Compound	Symmetry	Theory	Largest piezoelectric shear constant d [pC/N]
Ba1 Cd1 S2	R3m	ML-r2SCAN	31
Ag1 Ba1 Ga1 S12 Zn2	P212121	ML-r2SCAN	10
NaMn2AsS4	I-42m	ML-r2SCAN	34
Bi7 Ge6 O24 Sc1	R3	ML-r2SCAN	23
Ca2ScSbO6	Pc	ML-r2SCAN	5
B7 Cu3 O14	Cc	ML-r2SCAN+U and HSE06	3.1
Ca1 F1 H1 O1	P212121	ML-r2SCAN	7
Ca1 Ge1 O2	Pna21	ML-r2SCAN	38
Al3 Ba6 Nb3 O21 Sc2	I-4m2	ML-r2SCAN	6
NaMgGa5Te2Se7	P1	ML-r2SCAN	9
Ce1 Gd7 O12	P21	ML-r2SCAN and HSE06	1.9
I1 Na1 Ni1 O6	P312	ML-r2SCAN	6
Ga2 S3 Se1 Zn1	I-42d	ML-r2SCAN	2.5
Ni1 S2 Sn1	Pmc21	ML-r2SCAN+rVV10 and r2SCAN	27
H1 Na3 O1 Se4 W1	Pmn21	ML-r2SCAN+rVV10 and r2SCAN	9
Cu2 Se4 Si1 Te1	I-42m	ML-r2SCAN and PBEsol+U	7